Machine-learning estimates, not calculations

[estimated r²SCAN+rVV10] BaAg₂(112)/ZnTe(110) interface (remark: this method failed a lab check: work of separation): ideal work of separation (W_sep) = 0.9 J m⁻²
[estimated r²SCAN+rVV10] P63/mmc Er(10-10) on Fd-3m MgCu2(100): ideal work of separation (W_sep) = 2.69 J m⁻²
[estimated r²SCAN+rVV10] P6/mmm YCo5(11-21) on Pnma BaCu2Se2(001) (remark: this method failed a lab check: work of separation): ideal work of separation (W_sep) = 2.93 J m⁻²
[estimated r²SCAN+rVV10] Ag₂F(101̄0)/ZrGe(001) interface: ideal work of separation (W_sep) = 2.15 J m⁻²
[estimated r²SCAN+rVV10] ZrSi(001)/V₂MoO₈(010) interface (remark: this method failed a lab check: work of separation): ideal work of separation (W_sep) = 2.76 J m⁻²
[estimated r²SCAN+rVV10] PrHg(111)/K₂MgH₄(001) interface (remark: this method failed a lab check: work of separation): ideal work of separation (W_sep) = 0.52 J m⁻²
[estimated r²SCAN+rVV10] I-42d CuGaS2(110) on P42/m PdS(101): ideal work of separation (W_sep) = 1.06 J m⁻²
[estimated r²SCAN+rVV10] P3121 BiPO4(0001) on P63/mmc LaSeF(0001): ideal work of separation (W_sep) = 1.36 J m⁻²
[estimated r²SCAN+rVV10] P-3m1 SiTe2(0001) on P-3m1 La2O3(0001) (remark: this method failed a lab check: work of separation): ideal work of separation (W_sep) = 0.52 J m⁻²
[estimated r²SCAN+rVV10] Au(001) bonded to Al-terminated Ta₂AlC(0001) (211 MAX structure) (remark: this method has passed no lab check, and failed one on pairs that react): separation work = 3.46 J m⁻²
[estimated r²SCAN+rVV10] Be(0001)/YF₃(101) interface (remark: this method failed a lab check: work of separation): ideal work of separation (W_sep) = 0.42 J m⁻²
[estimated r²SCAN+rVV10] MoP₂(010)/Y₂SiO₅(111̄) interface (remark: this method failed a lab check: work of separation): ideal work of separation (W_sep) = 0.7 J m⁻²
[estimated r²SCAN+rVV10] YCo₅(101̄0)/TbMg(110) interface: ideal work of separation (W_sep) = 3.26 J m⁻²
[estimated r²SCAN+rVV10] Ni(001) on NbC(001) (rock salt structure) (remark: this method has passed no lab check, and failed one on pairs that react): separation work = 3.39 J m⁻²
[estimated r²SCAN+rVV10] NiO(100)/SrCuAs(101̄0) interface: ideal work of separation (W_sep) = 1.05 J m⁻²
[estimated r²SCAN+rVV10] CuAu₃(100)/ScPd₃(100) interface: ideal work of separation (W_sep) = 3.98 J m⁻²